ML-r2SCAN meta-GGA predicts that Mg3Au on amorphous Al2O3 with 2 O/nm² between them (remark: a learned potential made the glass; this method failed a lab check) has an effective workfunction Φ_eff of 3.50 eV.
ML-r2SCAN meta-GGA predicts that the Cd3Mn/SiO2 interface (remark: a learned potential made the glass; this method failed a lab check) has an effective workfunction Φ_eff of 3.85 eV.
ML-r2SCAN meta-GGA predicts that the Mn3Sn/SiO2 interface (remark: a learned potential made the glass; this method failed a lab check) has an effective workfunction Φ_eff of 4.40 eV.
ML-r2SCAN meta-GGA predicts that crystalline HfWC2 on amorphous HfSiO4 with 2 O/nm² between them (remark: a learned potential made the glass; this method failed a lab check) has an effective workfunction Φ_eff of 5.01 eV.
ML-r2SCAN meta-GGA gives the largely disordered RhAg/Al2O3 interface (remark: a learned potential made the glass; this method failed a lab check) an effective workfunction Φ_eff of 4.61 eV.
ML-r2SCAN meta-GGA predicts that the crystalline Mo3NbN4/ZrO2 interface (remark: a learned potential made the glass; this method failed a lab check) has an effective workfunction Φ_eff of 3.78 eV.
ML-r2SCAN meta-GGA predicts that the Ta3Y/Al2O3 interface, with 7 O/nm² at the interface (remark: a learned potential made the glass; this method failed a lab check) has an effective workfunction Φ_eff of 3.30 eV.
ML-r2SCAN meta-GGA predicts that the WTi/SiO2 interface (remark: a learned potential made the glass; this method failed a lab check) has an effective workfunction Φ_eff of 3.83 eV.
ML-r2SCAN meta-GGA predicts that the Pt3In/ZrO2 interface (remark: a learned potential made the glass; this method failed a lab check) has an effective workfunction Φ_eff of 4.72 eV.
ML-r2SCAN meta-GGA predicts that the Zr3Ni/HfO2 interface, with 4.5 O/nm² at the interface (remark: a learned potential made the glass; this method failed a lab check) has an effective workfunction Φ_eff of 3.56 eV.
ML-r2SCAN meta-GGA gives the IrZr/Al2O3 interface (remark: a learned potential made the glass; this method failed a lab check) an effective workfunction Φ_eff of 3.75 eV.
ML-r2SCAN meta-GGA gives crystalline WZrN2 on amorphous Al2O3 with 2 O/nm² between them (remark: a learned potential made the glass; this method failed a lab check) an effective workfunction Φ_eff of 4.61 eV.